Estimated by a model fitted to DFT

film of TiSi$_{2}$(010) (Cmcm) on tetragonal TiGa$_{3}$(001) | ML-r2SCAN+rVV10 | work of separation: 3.2 J/m²
Pm-3n Nb3Au(100) on I-42d ZnSnAs2(100) | ML-r2SCAN+rVV10 (remark: this method failed a lab check: work of separation) | work of separation: 3.1 J/m²
P6222 NbSi2(10-10) on P-4m2 HgCdTe2(100) [zincblende (110)] | ML-r2SCAN+rVV10 (remark: this method failed a lab check: work of separation) | work of separation: 1.6 J/m²
film of fcc Pd(100) on hexagonal TiB$_{2}$(10-12) | ML-r2SCAN+rVV10 | work of separation: 4.7 J/m²
film of B2 TbMg(110) on B2 VTc(111) | ML-r2SCAN+rVV10 | work of separation: 3.2 J/m²
film of hexagonal Pt$_{2}$B(0001) on orthorhombic Ni$_{2}$Ge(001) | ML-r2SCAN+rVV10 | work of separation: 3.7 J/m²
film of fcc Co(110) on L12 CuAu$_{3}$(111) | ML-r2SCAN+rVV10 | work of separation: 3.3 J/m²
film of CsCl-type LiTl(110) on orthorhombic Nb$_{3}$B$_{4}$(001) | ML-r2SCAN+rVV10 | work of separation: 2.3 J/m²
film of tetragonal TiAl$_{3}$(101) on bcc Ta(100) | ML-r2SCAN+rVV10 | work of separation: 4 J/m²
P63/mmc Tl(10-11) on P63/mmc Ti2AlN(0001) | ML-r2SCAN+rVV10 | work of separation: 2.5 J/m²
film of cubic YSe(100) on cubic CsPbF$_{3}$(110) | ML-r2SCAN+rVV10 (remark: this method failed a lab check: work of separation) | work of separation: 0.9 J/m²
film of cubic LaSb(100) on tetragonal Sn(100) | ML-r2SCAN+rVV10 | work of separation: 1 J/m²
Pm-3m TiRu(100) on I-4 ZnAl2Se4(100) | ML-r2SCAN+rVV10 (remark: this method failed a lab check: work of separation) | work of separation: 1.7 J/m²
film of AuCu3-type TmIn$_{3}$(111) on L12 CuAu$_{3}$(111) | ML-r2SCAN+rVV10 | work of separation: 2.2 J/m²
Fm-3m Cu(111) on P-3m1 BaMg2Bi2(0001) | ML-r2SCAN+rVV10 (remark: this method failed a lab check: work of separation) | work of separation: 1.5 J/m²
film of cubic ZrIr$_{3}$(111) on trigonal Ho$_{2}$O$_{2}$Se(0001) | ML-r2SCAN+rVV10 (remark: this method failed a lab check: work of separation) | work of separation: 1.8 J/m²
I4/m Ta4N5(100) on P6/mmm FeSn(10-10) | ML-r2SCAN+rVV10 | work of separation: 1.8 J/m²
film of L12 VRh$_{3}$(100) on hexagonal PbI$_{2}$(0001) | ML-r2SCAN+rVV10 (remark: this method failed a lab check: work of separation) | work of separation: 1.4 J/m²
P4/nmm Bi2OS2(001) on F-43m AlP(110) | ML-r2SCAN+rVV10 | work of separation: 0.8 J/m²
film of hexagonal V$_{2}$AlC(0001) on monoclinic NbSe$_{3}$(001) | ML-r2SCAN+rVV10 | work of separation: 3.2 J/m²
Im-3m W(110) on P63/mcm Ti5Si3(10-10) | ML-r2SCAN+rVV10 | work of separation: 5 J/m²
film of cubic NiAl(110) on fcc Ni(110) | ML-r2SCAN+rVV10 | work of separation: 3.9 J/m²
film of fluorite-type PrH$_{2}$(111) on monoclinic Ni$_{3}$Sn$_{4}$(20-1) | ML-r2SCAN+rVV10 | work of separation: 1.8 J/m²
film of hexagonal Ti$_{2}$AlC(0001) on tetragonal Ta$_{3}$B$_{2}$(111) | ML-r2SCAN+rVV10 | work of separation: 4.8 J/m²